Surrogate-model predictions

Substitutional As on the O sublattice paired with Mg replacing an Al atom in alpha-Al2O3 was studied in estimated HSE06, where its energy released by the reaction As_O(+3) + Mg_Al(0) → As_O–Mg_Al(+3) equals 2.6 eV.
The Cu interstitial directly beside the Cu-on-Si substitution in α-quartz SiO2 was studied in ML-estimated HSE06, where its binding energy (positive if they attract) (Cu_Si(-2) + Cu_i(+1) → Cu_Si–Cu_i(-1)) equals 3.52 eV.
Within surrogate HSE06, substitutional C on the N sublattice next to a N_i interstitial in wurtzite GaN in P63mc is found to have an energy released by the reaction C_N(+1) + N_i(+2) → C_N–N_i(+3) of 3.26 eV.
As on Si's site next to interstitial vanadium (V, which isn't a vacancy) in 4H-SiC in P63mc was studied in surrogate HSE06, where its binding energy (positive if they attract) (Fermi level at the valence band's top) equals -1.48 eV.
A complex of Mn replacing an Al atom and substitutional Y on the Al sublattice in wurtzite AlN in P63mc was studied in ML-HSE06, where its binding energy of the +1 complex equals 0.22 eV.
The first-neighbour pair formed by one Na atom in an interstitial position and Co occupying one Si site in silicon was studied in estimated HSE06, where its binding energy in the neutral charge state equals 1.07 eV.
Substitutional potassium on the zirconium sublattice next to an extra, interstitial chlorine atom in baddeleyite (ZrO2) was studied in ML-predicted HSE06, where its binding energy evaluated at the host's own trapped hole's level equals 0.44 eV.
F replacing an O atom paired with a Nb atom occupying a Ga site in crystalline InGaZnO4, with Ga and Zn ordered in rows was studied in ML-predicted HSE06, where its E_B (neutral) equals -0.73 eV.
One In atom in place of a host Hf atom in the first coordination shell of Li on the Hf sublattice in monoclinic HfO2 in P21/c was studied in estimated HSE06, where its equilibrium binding energy at mid-gap equals -0.49 eV.